ML estimates for real and hypothetical materials (not calculations):

Fm-3m Rb2Se(110) on Pnma LaScO3(001) by ML-r²SCAN+rVV10 with HSE06 band edges => VBO (Rb₂Se − LaScO₃) 1.20 eV